TiAl (101) coating on NbN (001) | ML-r2SCAN+rVV10 (remark: this method failed a lab check) | ideal work of separation (W$_{sep}$): 2.59 J m-2
Ge1 O16 Sn7 (space group Immm), C$_{\mathrm{i}}$ defect | an ML model of the study of a defect (r2SCAN, against HSE06's band edges) (remark: further charges may be stable) | defect formation energy at mid-gap under the most favorable growth conditions: 0.62 eV
Zn (0001)–single-layer MoSe$_2$ interface | ML-r2SCAN+rVV10 with HSE06 band edges (remark: this method failed a lab check) | n-type barrier height: 0.57 eV
hexagonal Pm (0001) covered by orthorhombic CuTe (001) | ML-r2SCAN+rVV10 (remark: this method failed a lab check) | separation work: 2.09 J m-2
In (101) coating on MoO$_3$ (100) | ML-r2SCAN+rVV10 with HSE06 band edges | n-type barrier height: 0.37 eV
Li in the Al matrix (T = 550 K) | ML-r²SCAN | grain boundary segregation free energy: -0.22 eV
In0.9375Ga0.0625As/In0.25Al0.75As on InP(110) | ML-HSE06+SOC (remark: this method failed a lab check) | ΔE$_c$ (second layer relative to the first layer): 0.88 eV
NdFe3(BO3)4 (space group R32) | ML-r2SCAN+U and HSE06 | ε$_∞$: 3.88
Ba4 O9 Pd3 (space group P1) | ML-r²SCAN | shear modulus: 37.6 GPa
Ca2 H6 Ir1 Ru1 (space group Fm-3m) | ML-r²SCAN | formation enthalpy: -0.49 eV per atom
Mo1 Ni1 Sb1 (space group P2$_1$/c), (100) facet | ML-r²SCAN | ΔE$_{ads}$(H$_2$O) at the r²SCAN level: -0.45 eV
amorphous La$_2$O$_3$-TeO$_2$-Al$_2$O$_3$ (molar ratio 47.3:45:7.8) | ML-r2SCAN+rVV10 (remark: a learned potential made the glass) | elastic modulus: 63 GPa
C$_4$H$_7$N$_3$O$_2$S (space group P-3) | ML-r2SCAN+rVV10, averaged at 300 K | average hole effective mass: 6.3 m0
monoclinic V$_2$O$_5$ (001)/cubic GaAs (100) heterojunction, lattice match 2 | ML-r2SCAN+rVV10 with HSE06 band edges | ΔE$_v$ (film relative to the substrate): -2.42 eV
Ag1 Ge2 Sr1 (space group Imm2), (100) facet | ML-r²SCAN | r²SCAN adsorption energy of Cl: -2.18 eV
amorphous Si22In8Te70 | ML-r2SCAN+D3 (remark: a learned potential made the glass) | estimated band gap excluding tail states: 1.24 eV
Pd2 Pt1 Te4 (space group C2/m) | ML-r²SCAN | intraband plasma frequency: 4.32 eV
C2 Fe2 Ga1 Ti1 (space group P6$_3$/mmc) | ML-r²SCAN | electron-phonon resistivity at 300 K: 51 μΩ·cm
Sr2BeBiSb (space group Cmc21) | ML-r2SCAN+rVV10 | hole mass: 0.296 m0
Al0.25Ga0.75Sb/In0.8125Al0.1875As on GaSb(001) | ML-HSE06+SOC (remark: this method failed a lab check) | ΔE$_v$ (first layer relative to the second layer): 0.52 eV
CuZn (110) coating on α-cristobalite-structured SiO$_2$ (111) | ML-r2SCAN+rVV10 with HSE06 band edges | n-type barrier height: 4.74 eV
Ga$_{65}$W$_{35}$ glass | ML-r²SCAN (remark: a learned potential made the glass) | mass density: 11.11 g cm⁻³
amorphous Ni57Nb27Si16 oxide | ML-r2SCAN with HSE06's shift (remark: a learned potential made the glass; this method failed a lab check) | estimated Tauc-plot optical bandgap: 4.22 eV
Zr$_2$PS$_2$ in bilayer form | ML-r2SCAN+rVV10 (remark: this method failed a lab check) | interfacial work of separation: 0.327 J m-2